Approximate values: calculated results with some random noise added.

[approximate DFT-r2SCAN] The unrelaxed work of adhesion for a crystalline Hf3Nb gate on ZrO2, with 2 interfacial O atoms per nm² (remark: a learned potential made the glass) is 3.78 J/m^2.
Within approximate HSE06 with spin–orbit coupling, the VBO (first layer relative to the second layer) for Al0.5Ga0.5P/Al0.1875Ga0.8125P0.875Sb0.125 on Al0.5Ga0.5P(001) comes to -0.64 eV.
Within the approximate DFT-HSE06 approximation, the metastable (2-/3-) defect level below the bottom of the conduction band for La on Hf's site next to Sr on Hf's site in HfO2 (Pca21) takes the value 4.96 eV.
For diffusion of interstitial Hf in rutile germanium oxide (q=+4) (remark: In r2SCAN a form with the displaced host atom further from the guest, or the host further rearranged, lies up to 0.7 eV below the lowest compact form), the energy barrier for migration along [0 0 1] expected from approximate DFT-r2SCAN is 1.54 eV.
For Cu as an interstitial at the interface of In0.5Al0.5As on InP(001) (1.43×10¹⁴ per cm²), the interface segregation energy with respect to a bulk-like site in InP at the approximate DFT-r2SCAN level of theory is -0.03 eV.
At the approximate r2SCAN+rVV10 level, the rigid work of separation for the NiSi2(110)/monolayer HfSe2 contact is 0.90 J/m^2.
In approximate DFT-r2SCAN, the upper bound on the 3D migration barrier associated with diffusion of interstitial W in monoclinic zirconium oxide (q=+6) (remark: r2SCAN's barrier changed by -0.81 eV from the smaller supercell to the larger, so it may not be converged in the cell's size; The r2SCAN search in 96 sites also met a path whose top is at only about 2.0 eV) is 2.8 eV.
